Machine-learning estimates for known or invented materials

| Compound | Symmetry | Theory | Result |
|---|---|---|---|
| orthorhombic AgTeO2(NO3) | Pbcn | ML-r²SCAN | vibrational frequency with the highest IR intensity 1257 cm⁻¹ |
| Mg3VF9 | Cc | ML-r2SCAN+U | ρ 3.18 g/cm3 |